Properties predicted by machine learning for known or invented materials:

According to ML-DFT-PBEsol, Ac4OsCI2 [P-3m1, no. 164] has a shear modulus of 20 GPa.

At the ML-r2SCAN+rVV10 level, Rb2Sc2SnS6 [C2/m, no. 12] shows a shear modulus of 24 GPa.

According to ML-DFT (r2SCAN), MgBa3Se4 [P-43m, no. 215] has a shear modulus of 9 GPa.

According to ML-r2SCAN+rVV10, Sr2RuH4 [Pnma, no. 62] has a shear modulus of 28 GPa.

At the ML-DFT (r2SCAN) level, Ti33AlCd2AgS10 [Pm, no. 6] shows a shear modulus of 67 GPa.

According to ML-r2SCAN+rVV10, K6MgO4 [P63mc, no. 186] has a shear modulus of 19 GPa.

According to ML-DFT (r2SCAN), BaIn4Ag4Ge8Ir3 [I-4m2] has a shear modulus of 38 GPa.

At the ML-DFT-PBEsol level, RhGe4P4 [P1, no. 1] shows a shear modulus of 53 GPa.

At the ML-r2SCAN+rVV10 level, LuCoC12 [Pmn21, no. 31] shows a shear modulus of 103 GPa.

At the ML-DFT (r2SCAN) level, InTiTaO6 [P312, no. 149] shows a shear modulus of 85 GPa.

According to ML-DFT (r2SCAN), CaFe2GeO6 [C2/c, no. 15] has a shear modulus of 36 GPa.

According to ML-DFT (r2SCAN), Dy3IrO [Pmmm, no. 47] has a shear modulus of 40 GPa.